{"formula": "CaRuNi4", "sg": "Pmma", "case": "(111) surface", "xc": "ML-r²SCAN", "work function [eV]": 3.71}
{"formula": "VCrW2Sn2", "sg": "P21/m", "case": "(101) surface", "xc": "ML-GGA-PBEsol", "work function [eV]": 4.46}
{"formula": "Mo3K3Si2Se", "sg": "C2", "case": "(20-1) surface", "xc": "ML-r2SCAN+rVV10", "work function [eV]": 2.30}
{"formula": "trigonal Hf4 La3 N4", "sg": "P-3m1, no. 164", "case": "(10-10) surface", "xc": "ML-r²SCAN", "work function [eV]": 2.91}
{"formula": "hexagonal Ga3 Hf3 V2", "sg": "P6_3/mcm, no. 193", "case": "(11-22) surface", "xc": "ML-r²SCAN", "work function [eV]": 4.03}
{"formula": "Nd2Bi", "sg": "I4/mmm", "case": "(001) surface", "xc": "ML-r²SCAN", "work function [eV]": 2.46}
{"formula": "monoclinic Sb2 Se1", "sg": "P2_1/m, no. 11", "case": "(001) surface", "xc": "ML-r²SCAN", "work function [eV]": 4.53}
{"formula": "Sc2HfRh3", "sg": "P4/mmm", "case": "(101) surface", "xc": "ML-r2SCAN+rVV10", "work function [eV]": 3.59}
{"formula": "cubic In1 Ir1", "sg": "Pm-3m, no. 221", "case": "(110) surface", "xc": "ML-r2SCAN+rVV10", "work function [eV]": 4.89}
{"formula": "tetragonal Cu5 S2 Se1", "sg": "I4/mmm, no. 139", "case": "(114) surface", "xc": "ML-r2SCAN+rVV10", "work function [eV]": 5.25}
{"formula": "tetragonal Ca1 Ga4 V2", "sg": "I4/mmm, no. 139", "case": "(114) surface", "xc": "ML-r²SCAN", "work function [eV]": 3.77}
{"formula": "orthorhombic Ge1 S5 Sc7", "sg": "Cmcm, no. 63", "case": "(001) surface", "xc": "ML-r²SCAN", "work function [eV]": 3.26}